Output of a DFT surrogate for known or invented materials

Calculations on a MgSc2S4(110) (Fd-3m)/Sb(0001) (R-3m) junction with ML-r²SCAN+rVV10 (remark: this method failed a lab check) yield a W_sep of 0.32 J m-2.
Calculations on a Pd3Sn(111) (Pm-3m)/Mg2SiO4(100) (Pnma) junction with ML-r²SCAN+rVV10 (remark: this method failed a lab check) yield a W_sep of 0.95 J m-2.